intermetallic LaPd4Ag8 (I4/m)
functional: ML-r2SCAN meta-GGA
cohesion energy: 3.52 eV per atom

Cu12As4O13 (I-43m)
functional: ML-r2SCAN meta-GGA
cohesion energy: 3.99 eV per atom

Ag10Si4O13 (P-1)
functional: ML-r2SCAN meta-GGA
cohesion energy: 4.53 eV per atom

zinc manganese oxide Zn7Mn8O24 (P4/mmm)
functional: ML-r2SCAN meta-GGA
cohesion energy: 4.52 eV per atom

SrMg3In (P31)
functional: ML-r2SCAN meta-GGA
cohesion energy: 2.08 eV per atom

SrRh (Cmcm)
functional: ML-r2SCAN meta-GGA
cohesion energy: 3.84 eV per atom

Ba7BrClF12 (P-6)
functional: ML-r2SCAN meta-GGA
cohesion energy: 5.32 eV per atom

Ge13H15SO4 (P-1)
functional: ML-r2SCAN+rVV10
cohesion energy: 3.47 eV per atom

Al4Co6Cu3Hg (Cmmm)
functional: ML-r2SCAN+rVV10
cohesion energy: 4.33 eV per atom

Zr2Cd3In4Se12 (P2221)
functional: ML-r2SCAN meta-GGA
cohesion energy: 3.49 eV per atom

barium palladium vanadium oxide BaPdV2O8 (P-3)
functional: ML-r2SCAN meta-GGA
cohesion energy: 5.40 eV per atom

intermetallic Ag8MgCo6 (R-3)
functional: ML-r2SCAN meta-GGA
cohesion energy: 3.34 eV per atom